Predictions of a model fitted to DFT for possibly hypothetical materials.

crystal & space group & case & method & remark & ε(+/0) − E_v [eV] \\
\hline
SrIn2O4 & Pnma & Sn on In's site & ML-HSE06 hybrid DFT & further charges may be stable & 3.48 \\
MoS3 & R-3c & F on S's site & ML-HSE06 hybrid DFT & further charges may be stable & 0.29 \\
AgYBaTe3 & Cmcm & I replacing Te & ML-r2SCAN+rVV10 with HSE06 band edges & further charges may be stable & 1.29 \\
InAgGeTe4 & I-4 & Sb replacing Ge & ML-r2SCAN+rVV10 with HSE06 band edges & further charges may be stable & 0.62 \\
RhNbO4 & Pna21 & Nb-on-Rh antisite defect & ML-r2SCAN with HSE06 band edges & further charges may be stable & 2.30 \\
strontium stannate (SrSnO3) & I4/mcm & La replacing Sr & ML-HSE06 hybrid DFT & further charges may be stable & 3.50 \\
strontium gallium tantalate (Sr2GaTaO6) & I4/m & Cr replacing Ta & ML-r2SCAN with HSE06 band edges & further charges may be stable & 1.38 \\
aluminum arsenide (AlAs) & F-43m & Mg replacing Al & ML-HSE06 hybrid DFT & further charges may be stable & 0.01 \\